ML-RPBE predicts that the (211) surface of cubic LaPd3Te4 (Pm-3n, No. 223) has a RPBE ΔE_ads(*O) of 0.6 eV.
an ML model of the study of adsorption in HSE06 (starting from r²SCAN's structures) predicts that the (001) surface of Sr3La2Y4O12 (Pmm2) has a HSE06-calculated fluorine adsorption energy ΔE_F of 0.3 eV.
ML-RPBE predicts that the (100) surface of orthorhombic CaDyTl2 (Amm2, No. 38) has a RPBE ΔE_ads(*H) of -0.4 eV.
ML-RPBE gives the (101) surface of tetragonal Pt2AgAu9 (P4/mmm, No. 123) an E_ads of OH (RPBE) of 1.0 eV.
an ML model of the study of adsorption in HSE06 (starting from r²SCAN's structures) gives the (301) surface of C8H13I2NO (P21) a HSE06-calculated fluorine adsorption energy ΔE_F of 0.7 eV.
ML-RPBE gives the (010) surface of monoclinic LaNi5Ge7 (Cm, No. 8) a RPBE ΔE_ads(*H) of 0.0 eV.
ML-RPBE predicts that the (301) surface of PuCo8 (I4/mmm) has a RPBE ΔE_ads(*S) of -2.2 eV.
ML-r²SCAN predicts that the (111) surface of TaNi12CuZn2 (I4/mmm) has a H adsorption energy (r2SCAN) of -0.9 eV.
ML-RPBE predicts that the (010) surface of orthorhombic Sr6RhPd (Amm2, No. 38) has a RPBE ΔE_ads(*H) of -0.6 eV.
ML-RPBE predicts that the (130) surface of orthorhombic In3C2 (Pmmm, No. 47) has a RPBE ΔE_ads(*H) of 0.0 eV.
ML-BEEF-vdW, on RPBE's structures predicts that the (100) surface of Mo3Ge (Pm-3n) has a H adsorption energy (BEEF-vdW) of -0.7 eV.
ML-RPBE gives the (231) surface of tetragonal GaTi8N4 (I4/m, No. 87) an E_ads of OH (RPBE) of -2.3 eV.
ML-r²SCAN gives the (0001) surface of hexagonal InV3O9 (P6_3/m, No. 176) a r2SCAN-calculated adsorption energy E_ads for NH3 of -1.3 eV.
ML-r²SCAN predicts that the (010) surface of PbBi25MnHfTe18S3 (P1) has a r2SCAN-calculated adsorption energy E_ads for OH of 0.1 eV.
an ML model of the study of adsorption in HSE06 (starting from r²SCAN's structures) predicts that the (0001) surface of hexagonal Ti9In4C6 (P6_3/mmc, No. 194) has a CO adsorption energy (HSE06) of -0.1 eV.
ML-RPBE predicts that the (20-21) surface of hexagonal Y3Pt2In3 (P-62m, No. 189) has an E_ads of CO (RPBE) of -1.0 eV.
ML-r²SCAN predicts that the (11-20) surface of hexagonal YZr2NbSnC3 (P6_3mc, No. 186) has a N adsorption energy (r2SCAN) of -1.7 eV.
ML-r²SCAN gives the (100) surface of monoclinic Pd8Te2Sb (C2/m, No. 12) a r2SCAN-calculated adsorption energy E_ads for HCOO of -0.9 eV.
ML-RPBE predicts that the (-111) surface of KTi12Te16 (P-1) has a RPBE ΔE_ads(*H) of -0.6 eV.
ML-r²SCAN predicts that the (010) surface of V3MoFe2 (Ibam) has a S adsorption energy (r2SCAN) of -3.4 eV.
an ML model of the study of adsorption in HSE06 (starting from r²SCAN's structures) gives the (021) surface of HfZn2 (Cmcm) a HSE06-calculated hydrogen adsorption energy ΔE_H of -0.7 eV.
ML-r²SCAN predicts that the (102) surface of tetragonal ordered Zn0.25Cd0.75Te (I-42m, No. 121) has a F adsorption energy (r2SCAN) of 0.7 eV.
ML-RPBE predicts that the (061) surface of orthorhombic Nd3TcGe6Ir2 (Cmmm, No. 65) has an E_ads of OOH (RPBE) of 2.4 eV.
an ML model of the study of adsorption in HSE06 (starting from r²SCAN's structures) predicts that the (100) surface of tetragonal ErTaIr6 (P4/mmm, No. 123) has a HCOO adsorption energy (HSE06) of -2.6 eV.